C18H10MoN6Zn (No. 58) was studied in ML-r2SCAN+rVV10, where its hole mass (along c) equals 1.87 m_e. Within ML-r2SCAN+rVV10, Pm3Y3Te4Br10 (P21/c) is found to have a hole mass (along c) of 1.17 m_e. Ba2AlOsO6 (C2/c) was studied in ML-r²SCAN, where its hole mass (along c) equals 4.2 m_e. Within ML-r2SCAN+rVV10, Ga7H8P2O3 (No. 62) is found to have a hole mass (along c) of 3.4 m_e. Rb2SiCl6 (Pmma) was studied in ML-r2SCAN+rVV10, where its hole mass (along c) equals 5.0 m_e. Within ML-r²SCAN, ZnO3 (No. 10) is found to have a hole mass (along c) of 2.54 m_e. Within ML-r2SCAN+rVV10, Sb4H10ClN (No. 62) is found to have a hole mass (along c) of 1.47 m_e. Ba4RhAsO8 (Cmmm) was studied in ML-r²SCAN, where its hole mass (along c) equals 4.6 m_e. Within ML-r2SCAN+U, TaCuO4 (No. 109) is found to have a hole mass (along c) of 1.83 m_e. Sc2SnH3SeBr9 (No. 2) was studied in ML-r2SCAN+rVV10, where its hole mass (along c) equals 2.43 m_e. Within ML-r²SCAN, Na4Li2MoO6 (No. 2) is found to have a hole mass (along c) of 9.8 m_e. Within ML-r2SCAN+rVV10, Mg3Al8NiTe16 (Cmc21) is found to have a hole mass (along c) of 4.7 m_e. Within ML-r2SCAN+rVV10, CdGeTe2 (No. 122) is found to have a hole mass (along c) of 0.57 m_e. Within ML-r2SCAN+rVV10, K2NaAsCl6 (No. 87) is found to have a hole mass (along c) of 2.29 m_e. rubidium metaborate (No. 4) was studied in ML-r²SCAN, where its hole mass (along c) equals 16.6 m_e. Within ML-r2SCAN+rVV10, BaPb5S6 (No. 12) is found to have a hole mass (along c) of 0.297 m_e. Ba2CoWO6 (No. 139) was studied in ML-r2SCAN+U, where its hole mass (along c) equals 5.4 m_e. Within ML-r²SCAN, IrVO4 (Cmcm) is found to have a hole mass (along c) of 1.11 m_e. Within ML-r²SCAN, AgCrNpS4 (Imma) is found to have a hole mass (along c) of 3.3 m_e. wolframite-type NaScW2O8 was studied in ML-r²SCAN, where its hole mass (along c) equals 4.0 m_e. Within ML-r²SCAN, YMgCrO4 (No. 74) is found to have a hole mass (along c) of 4.9 m_e. RbSi (I41/acd) was studied in ML-r²SCAN, where its hole mass (along c) equals 1.33 m_e. Within ML-r²SCAN, auric selenide (No. 43) is found to have a hole mass (along c) of 1.37 m_e. Within ML-r2SCAN+U, NiMn(MoO4)2 (No. 146) is found to have a hole mass (along c) of 16.6 m_e. Ce2O2Se (I4/mmm) was studied in ML-r²SCAN, where its hole mass (along c) equals 14.6 m_e. Within ML-r²SCAN, Hg6Ge2O7 (C2/m) is found to have a hole mass (along c) of 0.80 m_e. Within ML-r²SCAN, Nb4Tl2PtF26 (P1) is found to have a hole mass (along c) of 26.6 m_e. Ga4CoO8 (No. 12) was studied in ML-r2SCAN+U, where its hole mass (along c) equals 5.4 m_e. AuAlTe2 (No. 49) was studied in ML-r2SCAN+rVV10, where its hole mass (along c) equals 0.47 m_e. CrOCl4 (No. 79) was studied in ML-r2SCAN+rVV10, where its hole mass (along c) equals 5.4 m_e. Sr5PoS4 (No. 87) was studied in ML-r2SCAN+rVV10, where its hole mass (along c) equals 0.87 m_e. LiLaO2 (No. 166) was studied in ML-r²SCAN, where its hole mass (along c) equals 1.75 m_e.